Estimated by a model fitted to DFT

YGe(010)/PbSe(111) stack; ML-predicted r²SCAN+rVV10 (remark: this method failed a lab check: work of separation); W<sub>sep</sub>: 1.41 J m-2
TiS<sub>3</sub>(001)/ZrSiO<sub>4</sub>(110) stack; ML-predicted r²SCAN+rVV10; W<sub>sep</sub>: 0.22 J m-2
SrMg<sub>2</sub>As<sub>2</sub>(10-11)/BaI<sub>2</sub>(001) stack; ML-predicted r²SCAN+rVV10; W<sub>sep</sub>: 0.33 J m-2
TaAs(001)/RbLaO<sub>2</sub>(10-14) stack; ML-predicted r²SCAN+rVV10 (remark: this method failed a lab check: work of separation); W<sub>sep</sub>: 1.26 J m-2
Rh(001) on LaAlO3(10−14) (rhombohedral perovskite structure); ML-predicted r²SCAN+rVV10 (remark: this method failed a lab check: a work of adhesion's change between two substrates); W<sub>sep</sub>: 1.71 J m-2
IrSi(010)/Cu<sub>2</sub>MgSiS<sub>4</sub>(010) stack; ML-predicted r²SCAN+rVV10 (remark: this method failed a lab check: work of separation); W<sub>sep</sub>: 1.21 J m-2
Al(100)/HfPdSn(100) stack; ML-predicted r²SCAN+rVV10 (remark: this method failed a lab check: work of separation); W<sub>sep</sub>: 2.6 J m-2
P63/mmc RhTe(10-11) on P-1 Bi4O7(100); ML-predicted r²SCAN+rVV10 (remark: this method failed a lab check: work of separation); W<sub>sep</sub>: 1.34 J m-2
LaPd<sub>3</sub>(111)/AuI(001) stack; ML-predicted r²SCAN+rVV10 (remark: this method failed a lab check: work of separation); W<sub>sep</sub>: 0.86 J m-2
La(111)/anti-CdI2-structured Ta<sub>2</sub>C(0001) interface; ML-predicted r²SCAN+rVV10 (remark: this method has passed no lab check, and failed one on pairs that react); W<sub>sep</sub>: 3.06 J m-2
Co(0001)/shcherbinaite-structured V<sub>2</sub>O<sub>5</sub>(001) interface; ML-predicted r²SCAN+rVV10 (remark: this method failed a lab check: a work of adhesion's change between two substrates); W<sub>sep</sub>: 1.35 J m-2
InBi(001)/TaRu(101) stack; ML-predicted r²SCAN+rVV10; W<sub>sep</sub>: 2.05 J m-2